Learned estimates of DFT results for possibly hypothetical materials (not first-principles results).

AsPRu₂O₁₀ [P422]; ML-hybrid DFT (HSE06); estimated energy gap: 1.9 eV
melt-quenched amorphous B₂₀.₃Si₁₂Y₅.₃O₆₂.₄; ML-r²SCAN+rVV10 (remark: a learned potential made the glass); E-modulus: 52 GPa
Sc₂Ni₂Si [C2/c]; ML-DFT (r2SCAN); ωp: 2.8 eV
sodium permanganate [P2₁/c]; ML-evGW0; estimated energy gap: 4.7 eV
cadmium metasilicate [C2/c], Si_Cd + Cd_Si antisite pair, charge: 0; ML-DFT (r2SCAN); energy cost of swapping two nearby atoms: 3.9 eV
Ba₃Au₈Zn₃ [Immm]; ML-DFT (r2SCAN); ωp: 3.9 eV
2L-In₂S₅; ML-r²SCAN+rVV10 (remark: this method failed a lab check); W_sep: 0.38 J m⁻²
amorphous Mg36Sb17Se29S18; ML-r²SCAN+rVV10 (remark: a learned potential made the glass); E-modulus: 42 GPa
interface of In₀.₁₈₇₅Ga₀.₈₁₂₅As₀.₅P₀.₅ with AlₓGa₁₋ₓAs (x = 0.5), (001) orientation, at the in-plane lattice constant of AlAs₀.₆₈₇₅P₀.₃₁₂₅; ML-HSE06 + SOC (remark: this method failed a lab check); conduction-band offset (Al₀.₅Ga₀.₅As minus In₀.₁₈₇₅Ga₀.₈₁₂₅As₀.₅P₀.₅): 0.2 eV
C₁₂H₁₀Br₂N₂Zn [P1̄]; ML-r²SCAN+rVV10 (remark: without LO-TO splitting); ω_max(Γ): 3205 cm-1
GdRu2Si2 [I4/mmm], (001) surface; ML-DFT (r2SCAN); energy of adsorption of CO (r²SCAN meta-GGA): -1.3 eV
(Nb,Pm)Ox-inserted amorphous SiO₂/HfO₂ (inserted cations: 75% Nb, 25% Pm); ML-DFT (r2SCAN) (remark: a learned potential made the glass; this method failed a lab check; the HfO2 is largely crystalline); threshold-voltage change (ΔVTH): -0.23 V
Ca2SbN3 [Cmc21], (100) surface; an ML model of the study of adsorption in HSE06+D4 (starting from r²SCAN+rVV10's structures); O adsorption energy (HSE06+D4): 1.5 eV
CsAu3S2 [P-3m1], (0001) surface, from the bulk band edges; ML-hybrid DFT (HSE06); IP: 4.3 eV
Sr2BiSbO6 [I4/m], Sb on Bi's site, in the growth that favours it most; ML-r²SCAN with HSE06 band edges (remark: further charges may be stable); defect formation energy E^f for a mid-gap Fermi level: 0.3 eV
Sc₂CrRh₃Br₁₈ [P1], (1̄12) face; ML-r²SCAN+U+rVV10; E_surf: 0.3 J m⁻²